Estimated by a model fitted to DFT

{"compound": "SiC", "space_group": "P6_3mc", "system": "Mg(i) migration, 4H, neutral", "method": "ML-estimated r2SCAN", "migration barrier [eV]": 2.11}